# Machine-learning estimates for possibly hypothetical materials (not simulated directly)

compound, method, remark, density ρ [g/cm³]
"amorphous cobalt-barium-boron (67 at.% Co, 18 at.% Ba and 15 at.% B)", ML-r2SCAN, a learned potential made the glass, 6.6
amorphous Mg57Hf21Sr22 oxynitride with 16% N, ML-r²SCAN+rVV10, a learned potential made the glass, 5.0
amorphous Al27.9Hf6.6Bi4.3O61.3, ML-r²SCAN+rVV10, a learned potential made the glass, 5.3
"amorphous zinc-indium-antimony-selenium (27 at.% Zn, 17 at.% In, 17 at.% Sb and 39 at.% Se)", ML-r²SCAN+rVV10, a learned potential made the glass, 5.5
amorphous Al36Zr34Si30 oxide, ML-r²SCAN+rVV10, a learned potential made the glass, 3.7
amorphous Si43Mg32N25 oxide, ML-r²SCAN+rVV10, a learned potential made the glass, 2.9
amorphous Hf22.8La15.8O45.4N16, ML-r²SCAN+rVV10, a learned potential made the glass, 8.1
amorphous Si22.7B8.4Mg5.5O63.4, ML-r²SCAN+rVV10, a learned potential made the glass, 2.3
"amorphous germanium-tellurium-selenium (39 at.% Ge, 31 at.% Te and 30 at.% Se)", ML-r²SCAN+rVV10, a learned potential made the glass, 4.9
amorphous Zr57La20Co16Cu7, ML-r2SCAN, a learned potential made the glass, 6.8
amorphous Hf56Al36Sc8 oxide, ML-r²SCAN+rVV10, a learned potential made the glass, 7.3
amorphous Al17.5Hf10.2Si7.7La1.1O63.6, ML-r²SCAN+rVV10, a learned potential made the glass, 5.1
amorphous Al26.5Mg16.9O56.6, ML-r²SCAN+rVV10, a learned potential made the glass, 3.0
amorphous zirconium-hafnium (53 at.% Zr and 47 at.% Hf), ML-r2SCAN, a learned potential made the glass, 9.8
amorphous Si18.7Ba11.2Ta6.1O64, ML-r²SCAN+rVV10, a learned potential made the glass, 4.5
amorphous Zr14.2Hf12.2Al8.3O65.3, ML-r²SCAN+rVV10, a learned potential made the glass, 6.6